# Surrogate-model predictions for known or invented materials (not simulated directly)

At the ML-r2SCAN meta-GGA level, trigonal SrSb2S6 (P-31m, no. 162) shows a highest longitudinal phonon frequency at gamma of 360 cm-1. At the ML-r2SCAN+rVV10 level, tetragonal YAgGeTe4 (I-4, no. 82) shows a highest longitudinal phonon frequency at gamma of 227 cm-1. According to ML-r2SCAN meta-GGA, trigonal MnLa6Ge2S14 (P3, no. 143) has a highest longitudinal phonon frequency at gamma of 430 cm-1. According to ML-r2SCAN meta-GGA, monoclinic AgSrS2 (P2_1/c, no. 14) has a highest longitudinal phonon frequency at gamma of 339 cm-1. At the ML-r2SCAN+rVV10 level, tetragonal TlCu2Te6WAu (I-42m, no. 121) shows a highest longitudinal phonon frequency at gamma of 234 cm-1. According to ML-r2SCAN+rVV10, orthorhombic PdHg2S4 (Fddd, no. 70) has a highest longitudinal phonon frequency at gamma of 374 cm-1. At the ML-r2SCAN+U level, Ga3Ge2F15 (P-1) shows a highest longitudinal phonon frequency at gamma of 704 cm-1. According to ML-r2SCAN+rVV10, Cs6Li3ZrI9Cl4 (P21/c) has a highest longitudinal phonon frequency at gamma of 363 cm-1. According to ML-r2SCAN meta-GGA, tetragonal Ho4K5Si4O16F (I-4, no. 82) has a highest longitudinal phonon frequency at gamma of 1030 cm-1. At the ML-r2SCAN+U level, trigonal MnRb2F6 (P-3, no. 147) shows a highest longitudinal phonon frequency at gamma of 662 cm-1. At the ML-r2SCAN+U level, triclinic V2CuSi2PdF18 (P-1, no. 2) shows a highest longitudinal phonon frequency at gamma of 869 cm-1. According to ML-r2SCAN meta-GGA, rhombohedral PdCaF6 (R-3, no. 148) has a highest longitudinal phonon frequency at gamma of 661 cm-1. At the ML-r2SCAN meta-GGA level, cubic Ti2SrBaO6 (Fm-3m, no. 225) shows a highest longitudinal phonon frequency at gamma of 750 cm-1. According to ML-r2SCAN+rVV10, rhombohedral AlZnSbSe (R3m, no. 160) has a highest longitudinal phonon frequency at gamma of 375 cm-1. According to ML-r2SCAN meta-GGA, cubic CrMn3O6 (P-43m, no. 215) has a highest longitudinal phonon frequency at gamma of 708 cm-1. At the ML-r2SCAN+rVV10 level, C6H5BKN3 (P-1) shows a highest longitudinal phonon frequency at gamma of 3278 cm-1. At the ML-r2SCAN meta-GGA level, orthorhombic BeSrOS (Pbcm, no. 57) shows a highest longitudinal phonon frequency at gamma of 998 cm-1. At the ML-r2SCAN+rVV10 level, rhombohedral ErRbS2 (R-3m, no. 166) shows a highest longitudinal phonon frequency at gamma of 300 cm-1. At the ML-r2SCAN meta-GGA level, LaZnS2 (P1) shows a highest longitudinal phonon frequency at gamma of 353 cm-1. According to ML-r2SCAN meta-GGA, trigonal Ca2BaO3 (P3, no. 143) has a highest longitudinal phonon frequency at gamma of 536 cm-1. According to ML-r2SCAN meta-GGA, Al(SO4)F (P-1) has a highest longitudinal phonon frequency at gamma of 1313 cm-1. At the ML-r2SCAN meta-GGA level, orthorhombic TiKOF3 (Ama2, no. 40) shows a highest longitudinal phonon frequency at gamma of 915 cm-1. At the ML-r2SCAN+rVV10 level, monoclinic Cd15Ca2Te10S7 (C2/c, no. 15) shows a highest longitudinal phonon frequency at gamma of 301 cm-1. At the ML-r2SCAN meta-GGA level, monoclinic AgNO3 (C2/m, no. 12) shows a highest longitudinal phonon frequency at gamma of 1514 cm-1. At the ML-r2SCAN meta-GGA level, rhombohedral CaMg2Si4HgO12 (R3m, no. 160) shows a highest longitudinal phonon frequency at gamma of 1118 cm-1. According to ML-r2SCAN meta-GGA, PdSnS (Pca21) has a highest longitudinal phonon frequency at gamma of 308 cm-1. At the ML-r2SCAN+U level, triclinic Cu12FeV4PO26 (P1, no. 1) shows a highest longitudinal phonon frequency at gamma of 981 cm-1. According to ML-r2SCAN meta-GGA, tetragonal NiLi6O4 (P4_2/nmc, no. 137) has a highest longitudinal phonon frequency at gamma of 738 cm-1. At the ML-r2SCAN meta-GGA level, orthorhombic SrCa3S4 (Cmmm, no. 65) shows a highest longitudinal phonon frequency at gamma of 336 cm-1. At the ML-r2SCAN+rVV10 level, Sr2MgP2 (Pmmm) shows a highest longitudinal phonon frequency at gamma of 362 cm-1. According to ML-r2SCAN+U+rVV10, triclinic VBr3 (P-1, no. 2) has a highest longitudinal phonon frequency at gamma of 311 cm-1. According to ML-r2SCAN meta-GGA, monoclinic AlSc2Mg2SbO8 (P2_1/m, no. 11) has a highest longitudinal phonon frequency at gamma of 817 cm-1.